Estimates for ideal, clean interfaces

CuPd(110)–wolframite-type ZnWO4(010) interface by ML-estimated r²SCAN+rVV10 (remark: this method failed a lab check: a work of adhesion's change between two substrates) -> W_sep 0.92 J m⁻²
cubic Nb(110)/tetragonal GdVO4(110) interface by ML-estimated r²SCAN+rVV10 (remark: this method failed a lab check: work of separation) -> W_sep 2.03 J m⁻²
P-3m1 BaMg2P2(0001) on C2/c ZrMo2O8(20-1) by ML-estimated r²SCAN+rVV10 -> W_sep 1.16 J m⁻²
Pm-3m LaCd(110) on Fm-3m NdS(100) by ML-estimated r²SCAN+rVV10 -> W_sep 1.13 J m⁻²
tetragonal NbRu(110)/tetragonal TiSb2(112) interface by ML-estimated r²SCAN+rVV10 -> W_sep 3.11 J m⁻²
cubic ThN(100)/cubic Rh2P(110) interface by ML-estimated r²SCAN+rVV10 -> W_sep 2.81 J m⁻²
P4/mbm Nb3B2(111) on P63mc BeO(10-10) by ML-estimated r²SCAN+rVV10 (remark: this method failed a lab check: work of separation) -> W_sep 2.16 J m⁻²
tetragonal FePd(001)/orthorhombic NiB(111) interface by ML-estimated r²SCAN+rVV10 -> W_sep 4.76 J m⁻²
tetragonal ZrSiO4(100)/tetragonal TbPO4(100) interface by ML-estimated r²SCAN+rVV10 -> W_sep 2.1 J m⁻²
C2/m TaSb2(001) on I41/a BaWO4(101) by ML-estimated r²SCAN+rVV10 (remark: this method failed a lab check: work of separation) -> W_sep 1.45 J m⁻²
Pm-3m ZrRh3(110) on F-43m AlAs(110) by ML-estimated r²SCAN+rVV10 (remark: this method failed a lab check: work of separation) -> W_sep 3.37 J m⁻²
F-43m BP(100) on Fm-3m CeO2(111) by ML-estimated r²SCAN+rVV10 -> W_sep 2.62 J m⁻²
cubic ThN(100)/cubic Nb(100) interface by ML-estimated r²SCAN+rVV10 -> W_sep 2.86 J m⁻²
hexagonal PtSb(10-11)/tetragonal NbGa3(001) interface by ML-estimated r²SCAN+rVV10 -> W_sep 2.41 J m⁻²
cubic TaN(100)/cubic ScPtSb(110) interface by ML-estimated r²SCAN+rVV10 (remark: this method failed a lab check: work of separation) -> W_sep 1.94 J m⁻²
hexagonal Ti2AlN(0001)/cubic Mg2Si(110) interface by ML-estimated r²SCAN+rVV10 (remark: this method failed a lab check: work of separation) -> W_sep 2.91 J m⁻²